To the reader: each result here is what a machine-learned model estimates the named functional would give, not a calculation or measurement. Some random noise has been added.

The ML-r2SCAN+rVV10 functional places the separation energy per unit area (after relaxation, impurity kept on the side that minimizes the energy) for the Ru (0001)/SnO₂ (110) interface with 1.2e15 H atoms per square centimetre (remark: this method failed a lab check: a work of adhesion's change between two substrates) at 1.07 J/m2.
According to ML-DFT-r2SCAN, the relaxed separation work (lower of the values for leaving the impurity on the film or on the substrate) for the Cu (111)/WO₃ (010) interface with F at a dose of 1.4e15 cm^-2 (remark: not checked against measurements) equals 0.4 J/m2.
We report the ML-DFT-r2SCAN work of separation for an overlayer of Al₃Sc (111) on C54-structured TiSi₂ (111) with 2/3 ML of H at the buried interface (remark: not checked against measurements) as about 0.8 J/m2.
Estimated work of separation after relaxation for Sn (100) on SrO (110) with O impurities at 1.3e15 cm⁻² trapped beneath the film (remark: not checked against measurements) (ML-DFT-r2SCAN): 0.6 J/m2.
For the Os (0001)-on-β-gallia-structured Ga₂O₃ (100) interface carrying 9.5 atoms/nm² of N (remark: not checked against measurements), we find the ML-DFT-r2SCAN separation energy per unit area (after relaxation, impurity kept on the side that minimizes the energy) to be 0.1 J/m2.
Within the ML-DFT-r2SCAN approximation, the relaxed adhesion energy (work per area to split the interface, minimized over which surface keeps the impurity) for the In (101)/Al-ended AlB₂ (0001) stack with 5.7 atoms of H per square nanometre between the layers (remark: not checked against measurements) takes the value 0.5 J/m2.
The table lists the ML-r2SCAN+rVV10 relaxed interfacial work of separation for the Ba (110)/Ni₂Si (100) stack with F impurities at 2.9e14 cm⁻² between the layers (remark: this method has passed no lab check, and failed one on pairs that react) as 2.20 J/m2.
The ML-r2SCAN+rVV10 separation energy per unit area (after relaxation, impurity kept on the side that minimizes the energy) for an interface holding 11.1 atoms/nm² of B between Pt₃Sn (111) and AlF₃ (011̄2) (remark: this method failed a lab check: a work of adhesion's change between two substrates) is about 0.2 J/m2.
The work of adhesion (energy per area to part the interface into relaxed surfaces, leaving the impurity where the energy is lower) obtained with ML-r2SCAN+rVV10 for the Tl (0001)/B-ended TaB₂ (0001) stack with F at a coverage of 1/4 ML between the layers (remark: this method has passed no lab check, and failed one on pairs that react) is about 1.3 J/m2.
Estimated work of separation after relaxation for the interface between Rh (111) and LiF (110) containing B at 0.85 monolayer coverage (remark: this method failed a lab check: a work of adhesion's change between two substrates) (ML-r2SCAN+rVV10): 0.7 J/m2.
When Al (001) bonded to HfC (110) with 1.3e15 S atoms per square centimetre in between (remark: this method has passed no lab check, and failed one on pairs that react) is treated with ML-r2SCAN+rVV10, the separation energy per unit area (after relaxation, impurity kept on the side that minimizes the energy) is 1.7 J/m2.
